Surrogate-model predictions

| Compound | Symmetry | Case | Functional | Migration barrier [eV] |
|---|---|---|---|---|
| MgO | Fm-3m | Bi migration by the interstitial mechanism, rock-salt, charge +3 | ML-predicted r²SCAN | 2.08 |
| CdTe (cadmium(II) telluride) | F4̄3m, #216 | Te-vacancy-assisted migration of Te-site S, zinc-blende, net charge 0 | surrogate HSE | 1.65 |
| SiC (carborundum) | P6₃mc, #186 | C-vacancy-assisted migration of C-site Ti, 4H, singly negative | ML-estimated r²SCAN | 4.8 |
| TaN (tantalum(III) nitride) | P6̄m2, #187 | N-vacancy-assisted migration of N-site Ag, WC-type | ML-predicted r²SCAN | 5.06 |